formula & functional & remark & conduction band offset (second layer relative to the first layer) [eV] \\
\hline
SrHf$_{x}$Ti$_{1-x}$O$_{3}$ (x = 0.75)/KTaO$_{3}$ heterojunction, (001) orientation, at the in-plane lattice constant of K$_{0.5}$Na$_{0.5}$Nb$_{0.5}$Sb$_{0.5}$O$_{3}$ & an ML model of a dielectric-dependent hybrid+SOC & this method failed a lab check & -1.08 \\
β-Ga$_{2}$O$_{3}$/β-Al$_{x}$In$_{1-x}$GaO$_{3}$ (x = 0.5) heterojunction, (001) orientation, at the in-plane lattice constant of β-Al$_{1.25}$In$_{0.25}$Ga$_{0.5}$O$_{3}$ & an ML model of a dielectric-dependent hybrid+SOC & this method failed a lab check & -0.08 \\
β-Al1.25In0.5Ga0.25O3/β-Al1.5Ga0.5O3 on β-Al0.75In0.5Ga0.75O3(−201) & an ML model of a dielectric-dependent hybrid+SOC & this method failed a lab check & 0.41 \\
β-(Al$_{x}$Ga$_{1-x}$)$_{2}$O$_{3}$ (x = 0.25)/β-(In$_{x}$Ga$_{1-x}$)$_{2}$O$_{3}$ (x = 0.25) heterojunction, (001) orientation, at the in-plane lattice constant of β-Ga$_{2}$O$_{3}$ & an ML model of a dielectric-dependent hybrid+SOC & this method failed a lab check & -0.72 \\